{"compound": "(001)-oriented Li3Ga3SiTe4Se4 surface", "space_group": "P2, no. 3", "method": "ML-r2SCAN+rVV10", "surface energy σ [J/m2]": 0.50}
{"compound": "(001)-oriented Y2Ge2O7 surface", "space_group": "P21/m, no. 11", "method": "ML-r2SCAN+rVV10", "surface energy σ [J/m2]": 1.21}